Output of a DFT surrogate for possibly hypothetical materials (not first-principles results):

Calculations on BeIrSn4 [I4/mcm] with ML-r²SCAN yield a Debye temperature of 259 K. With ML-r²SCAN, we obtain for Pd₂RhAuGe₂ [P4mm, #99] a Debye temperature of 249 K.